According to ML-r2SCAN meta-GGA, amorphous 62Bi2O3–38Ta2O5 (mol%) (remark: a learned potential made the glass) has a DC dielectric constant of 26.7.

At the ML-HSE06 hybrid DFT level, Ta7Ti3C9 (Pmm2) shows a predicted electronic band gap of 0.00 eV.

At the ML-r2SCAN+rVV10 level, triclinic P4H21C30S3N3 (P-1) shows a m_h of 9.1 m_e.

According to ML-r2SCAN+rVV10 with HSE06 band edges, a Pd(001) coating on MgWO4(−111) has an n-type barrier height of 1.28 eV.

According to ML-r2SCAN with HSE06 band edges, V_Sr in triclinic SrZrAlGaO6 (P-1) (at the defect's most favorable μ limit) (remark: further charges may be stable) has a defect formation energy at mid-gap of 1.13 eV.

According to ML-r2SCAN+rVV10 with HSE06 band edges, a Ba2NF(0001)/hexagonal CdSe(10-10) heterostructure has a band offset VBM(Ba2NF) − VBM(CdSe) of 1.32 eV.

According to ML-r2SCAN+rVV10 with HSE06 band edges, I-42d CdSnP2(100) on F-43m AlSb(100), fit 2 has a band offset VBM(CdSnP2) − VBM(AlSb) of -0.23 eV.

According to ML-r2SCAN meta-GGA, monoclinic Pt4Zn11Al (C2/m) has a formation energy per atom of -0.44 eV per atom.

At the ML-r2SCAN meta-GGA level, Lu2Zn3CdHg2O9 (C2/c) (remark: without LO-TO splitting) shows an ω_max(Γ) of 635 cm^-1.

According to ML-r2SCAN meta-GGA, a (10-11)-oriented surface of rhombohedral C7H6N4S3 (R-3m) has a specific surface energy of 0.09 J/m².

According to ML-r2SCAN meta-GGA, the (001) surface of Al2GeS (I-42d) (from the bulk band edges) has an ionization energy of 5.76 eV.

According to ML-r2SCAN meta-GGA, ZrNi3/CdSe(0001) has an interface energy per unit area of 0.47 J/m².

According to ML-r2SCAN meta-GGA, neutral V_Cu in orthorhombic La3CuPt6Si4 (Imm2) (copper chemical potential at its upper limit) has a ΔE_f of 0.67 eV.

According to ML-r2SCAN, quasi-harmonic to first order, tetragonal Ru2GeSb3 (P-4m2) has a r²SCAN orientation-averaged coefficient of linear thermal expansion at 300 K of 8.5 ppm/K.

According to ML-r2SCAN+rVV10, a (112)-oriented surface of tetragonal BeSnAs2 (I-42d) has a specific surface energy of 1.04 J/m².

At the ML-HSE06 hybrid DFT level, orthorhombic BaCoO2Br (Cmcm) shows a predicted electronic band gap of 3.74 eV.